The following values are all machine-learning estimates of the named functional's results, rather than calculations or measurements. Some random noise has been added.

We report the ML-estimated r2SCAN interfacial work of separation for Au(111) bonded to Ti-terminated Ti2SC(0001) with 9.7 atoms/nm² of fluorine in between (remark: not checked against measurements) as 0.2 J/m^2.
The ML-estimated HSE06 functional places the interstitial-to-cluster binding energy for the Be2V cluster in diamond cubic Si (Fd-3m) after capturing chromium at an interstitial site (remark: all defects neutral) at 2.2 eV.
Result for the Ti interstitial complexed with the Li interstitial in B3 AlAs, ML-estimated HSE06 level, binding energy of the complex (positive if bound) for neutral pair from neutral constituents: 0.90 eV.
The short answer is that the ML-estimated r2SCAN work of separation for the interface between Ba(110) and Zr-terminated ZrB2(0001) containing a sheet density of 1.9e14 hydrogen atoms per cm² (remark: not checked against measurements) is 1.3 J/m^2.
The work of separation (relaxed, with the impurity staying on whichever surface gives the lower energy) for Ru(0001) bonded to C-terminated W2C(110) with 10.0 atoms of nitrogen per square nanometre in between (remark: this method has passed no lab check, and failed one on pairs that react), according to ML-estimated r2SCAN+rVV10, is 2.6 J/m^2.
The complex binding energy for neutral defects (energy released on pairing) that ML-estimated HSE06 assigns to the B(i)–Mn(In) complex in cubic indium(III) oxide is 1.1 eV.
The predicted work of separation for Ni(111) bonded to RuO2(110) with magnesium at 3.8 atoms per nm² in between (remark: this method has passed no lab check, and failed one on pairs that react), using ML-estimated r2SCAN+rVV10, is about 1.9 J/m^2.
The ML-estimated r2SCAN number for the segregation energy (energy change on moving the dopant from inside the semiconductor to its most stable interface site) of substitutional selenium at the interface between Ta3Sn (relaxed from COD 4123983) and Si(111) (remark: an idealized interface) is -1.97 eV.
For the segregation energy (energy change on moving the dopant from inside the semiconductor to its most stable interface site) for an interface between amorphous Hf0.7Al0.3O1.59N0.18 and SiGe(001) containing beryllium on a host lattice site (remark: an idealized interface; a learned potential made the glass), the ML-estimated r2SCAN value is -0.9 eV.
In the case of the Ptᵢ–La(Sc) pair in cubic Sc₂O₃ (#206), the Eb for neutral pair from neutral constituents (positive means attraction) from ML-estimated HSE06 is 1.3 eV.
According to ML-estimated r2SCAN, the interface segregation energy (lowest-energy interface site minus semiconductor bulk site) for substitutional gallium sitting between the amorphous Al0.6Si0.4O1.7 film and the Si(001) surface (remark: an idealized interface; a learned potential made the glass) equals -0.03 eV.
The ML-estimated HSE06 value of the E_bind for neutral defects (positive if bound) for the complex formed by interstitial hafnium and interstitial hafnium in zinc-blende SiGe (F-43m, #216, alloy with ordered site occupancy) is 1.49 eV.
The ML-estimated r2SCAN result for the film-substrate work of separation (including relaxation, with the impurity remaining on the surface where it is more stable) of Pd(111) bonded to Pt-terminated PtCoO2(0001) with 4.2 magnesium atoms per square nanometre in between (remark: not checked against measurements) is about 2.70 J/m^2.
For an interstitial F atom complexed with a vanadium-for-La substitution in hexagonal lanthanum sesquioxide (P3̄m1), the binding energy (positive if bound) for neutral pair from neutral constituents at the ML-estimated HSE06 level of theory is 4.52 eV.
What does ML-estimated HSE06 give for the attachment energy (one extra neutral interstitial joining a neutral cluster, positive if bound) of the vacancy-dopant cluster AsV in Si (silicon) with a single fluorine interstitial attached? about 3.07 eV.
If ML-estimated r2SCAN is used for CoSi(110) coated with Mo(110), with 13.5 nitrogen atoms per square nanometre at the boundary (remark: not checked against measurements), the resulting relaxed separation work (lower of the values for leaving the impurity on the film or on the substrate) is 2.3 J/m^2.
In the case of nitrogen at an interstitial site complexed with molybdenum at an interstitial site in diamond cubic Si (Fd-3m), the binding energy Eb for neutral pair from neutral constituents (positive if bound) from ML-estimated HSE06 is 1.8 eV.
